About these data: all values are estimated by a machine-learned model of the named method and are neither calculated nor measured. Some random noise has been added.

Question: For substitutional H on the Ge site adjacent to interstitial Pt in germanium, what is the pair dissociation energy (energy needed to split the neutral pair into isolated neutral defects) in estimated HSE06? Answer: 3.33 eV.
The predicted relaxed work of separation (impurity left on the energetically preferred surface) for an overlayer of Au(111) on TaSi2(11-21) (C40 structure) with Al impurities at 2.6e14 cm⁻² at the buried interface (remark: not checked against measurements), using estimated r2SCAN, is about 1.7 J/m2.
The table lists the estimated HSE06 interstitial trapping energy for the complex formed when a single vanadium interstitial joins a vacancy decorated with two Se on adjacent substitutional sites in Ge (Fd-3m) (remark: all defects neutral) as about 2.3 eV.
Estimated HSE06 defect-defect binding energy for one B atom in an interstitial position adjacent to Cu at an interstitial site in GaAs (remark: all defects neutral): 1.0 eV.
System: substitutional Ti on the Ga site immediately neighbouring one Co atom in an interstitial position in zinc-blende GaP; functional: estimated HSE06; pair binding strength (energy by which the neutral pair lies below its separate neutral constituents): about 1.37 eV.
Estimated r2SCAN predicts the film-substrate work of separation (including relaxation, with the impurity remaining on the surface where it is more stable) for Pb(001) on TaN-ended TaN(11-21) (ε-TaN structure) with 0.89 ML of O trapped beneath the film (remark: not checked against measurements) to be 0.3 J/m2.
With estimated r2SCAN, the interfacial segregation energy (energy at the preferred interface site, taking the semiconductor interior as zero) for the C_Si substitutional defect at the Ni3Ge/Si(001) interface (remark: an idealized interface) is -0.89 eV.
Method: estimated r2SCAN; property: solute segregation energy (energy with the dopant at its preferred interface site less that with it in the semiconductor); structure: the Na_i defect at the plane of contact between ScPd3 and Si(111) (remark: an idealized interface); value: -2.6 eV.
The interfacial work of separation (both surfaces relaxed, impurity retained by the one that binds it more strongly) obtained with estimated r2SCAN+rVV10 for the Ag(001)/MoO2(100) (tugarinovite structure) interface with 1.0e15 atoms/cm² of H (remark: this method has passed no lab check, and failed one on pairs that react) is 1.3 J/m².
The estimated r2SCAN number for the interface segregation energy (lowest-energy interface site minus semiconductor bulk site) of the S interstitial placed at the ScSi-on-Ge(110) interface (remark: an idealized interface) is -3.58 eV.
Using estimated r2SCAN, we find that the work of separation for a layer of Cr(110) on a substrate of rock salt-type NbN(001) with 5.2 atoms/nm² of S sandwiched between them (remark: not checked against measurements) is about 0.6 J/m².
